# Predictions of a model fitted to DFT for materials that may not exist (not calculations)

With ML-HSE06, we obtain for AlCaFO3Zn (space group P-6, no. 174) a predicted band gap of 4.83 eV.
With ML-r²SCAN+D4, we obtain for the (011) face of HgS (space group P2_1/m, no. 11) an ionization potential (IP) of 6.01 eV.